| Compound | Symmetry | System | Functional | Remark | Result |
|---|---|---|---|---|---|
| Be13Ba | No. 226 | - | ML-DFT (r2SCAN) | - | K_0 90 GPa |
| CdHf3B4 | No. 187 | - | ML-DFT (r2SCAN) | - | heat of formation -0.8 eV per atom |
| Cd3Cs2TeS3 | No. 33 | Cs-site Sn (SnCs), optimal growth conditions for forming the defect | ML-r2SCAN+rVV10 with HSE06 band edges | further charges may be stable | formation energy for E_F in the middle of the band gap 1.2 eV |
| CuFe21Zn28Al9Ba | No. 166 | - | ML-DFT (r2SCAN) | - | K_0 107 GPa |
| Th5Sb6H2 | No. 166 | neutral Sb vacancy (VSb), antimony chemical potential at its upper limit | ML-DFT (r2SCAN) | - | defect formation energy 2.4 eV |
| Mn2ScWO6 | P1 | at 300 K | ML-r2SCAN+U | - | k_L (no isotope scattering) 5 W/(m·K) |
| amorphous Si0.51Mg0.4Ti0.09OxNy (N/(N+O) = 0.2) | - | - | ML-hybrid DFT (HSE06) | a learned potential made the glass | estimated band gap including tail states 3.7 eV |
| amorphous Zr77Nb23 | - | - | ML-DFT (r2SCAN) | a learned potential made the glass | ΔE_form 0.2 eV per atom |
| Fe3Rh | No. 139 | migration of the Fe interstitial, path: the easiest | ML-r2SCAN on a learned potential's paths | - | diffusion barrier 0.2 eV |
| amorphous Ag19Ga5Sb43Te33 | - | - | ML-r2SCAN+rVV10 | a learned potential made the glass | ΔE_form 0.0 eV per atom |
| ZrAg2BaSe4 | No. 23 | - | ML-hybrid DFT (HSE06) | - | optical permittivity ε_opt 6.6 |
| Eu3Zr3Ti2Co6Si9 | P3m1 | - | ML-DFT (r2SCAN) | - | heat of formation -0.7 eV per atom |
| tetragonal Y2BiO2(001)/t-ZrO2(100) stack | - | - | ML-r2SCAN+rVV10 with HSE06 band edges | this method failed a lab check | electron Schottky barrier 0.7 eV |
| Ni3CoGa4O12 | No. 216 | - | ML-hybrid DFT (HSE06) | - | estimated electronic band gap 0.1 eV |
| Ni5S8 | No. 164 | - | ML-r2SCAN, quasi-harmonic to first order | - | mean linear thermal expansion coefficient at 300 K from r2SCAN 10 ppm/°C |
| AuNb in contact with SiO2 | - | - | ML-DFT (r2SCAN) | a learned potential made the glass | unrelaxed work of separation 0.3 J/m² |